Surrogate-model predictions

formula & method & remark & work of separation [J/m²] \\
\hline
tetragonal molybdenum dioxide (101) covered by orthorhombic platinum monogermanide (011) & ML-r2SCAN+rVV10 & - & 1.46 \\
cubic cobalt disilicide (111) covered by hexagonal lutetium (10-11) & ML-r2SCAN+rVV10 & - & 3.85 \\
rhombohedral RbLuSe2 (0001) covered by cubic niobium (110) & ML-r2SCAN+rVV10 & this method failed a lab check: work of separation & 0.28 \\
Ba(110) on B-ended TaB2(0001) (aluminium diboride structure) & ML-r2SCAN+rVV10 & this method has passed no lab check, and failed one on pairs that react & 2.59 \\
P-6m2 TaN(11-20) on P63/mcm Hf5Si3(0001) & ML-r2SCAN+rVV10 & - & 3.9 \\
R-3m Sb(0001) on C2/c LuNbO4(22-1) & ML-r2SCAN+rVV10 & this method failed a lab check: work of separation & 0.42 \\
orthorhombic zirconia (110) covered by cubic molybdenum (110) & ML-r2SCAN+rVV10 & this method failed a lab check: work of separation & 1.98 \\
rhombohedral PtTe (0001) covered by tetragonal niobium phosphide (101) & ML-r2SCAN+rVV10 & - & 1.14 \\